Machine-learning estimates, not calculations

Crystal  Theory  Remark  Work of separation [J/m^2]
cubic ScNi2(110)/hexagonal Er(0001) interface  ML-estimated r2SCAN+rVV10  -  3.55
monoclinic CuAl(001)/cubic Ti3AlC(100) interface  ML-estimated r2SCAN+rVV10  -  3.13
hexagonal Nb2AlC(0001)/cubic ThO2(110) interface  ML-estimated r2SCAN+rVV10  this method failed a lab check: work of separation  1.66
Fm-3m Ca(110) on Cmcm CrB(010)  ML-estimated r2SCAN+rVV10  -  2.27
hexagonal Mg(10-10)/tetragonal AgAlSe2(103) interface  ML-estimated r2SCAN+rVV10  this method failed a lab check: work of separation  1.17
cubic HoMg(100)/hexagonal Ru7B3(10-10) interface  ML-estimated r2SCAN+rVV10  -  4.35
tetragonal HfO2(100)/cubic Ge(111) interface  ML-estimated r2SCAN+rVV10  -  1.16
TiSi2(001) [Fddd]/trigonal ZrS2(0001) interface  ML-estimated r2SCAN+rVV10  this method failed a lab check: work of separation  0.8